Surrogate-model predictions

compound  symmetry  theory  electron band mass [mₑ]
tetragonal Al<sub>2</sub>HgTe<sub>4</sub>  I-42m, #121  ML-r2SCAN+rVV10  0.258